Output of a DFT surrogate for real and hypothetical materials:

[ML-r2SCAN+rVV10 shifted to the HSE06 gap] RbKIn2Cl8 [C2/c]: long-wavelength birefringence = 0.0182
[ML-r2SCAN+rVV10] I4NCl2 [Cm]: vibrational Helmholtz energy A_vib at 200 K = -13.9 meV per atom
[ML-r2SCAN meta-GGA] Ti3Mn2MoB4 [Amm2]: real part of the dielectric function at 633 nm = 6.5
[ML-r2SCAN meta-GGA] TbNiAs [P-6m2]: interband part of Im ε(ω) at a photon energy of 2 eV = 12.8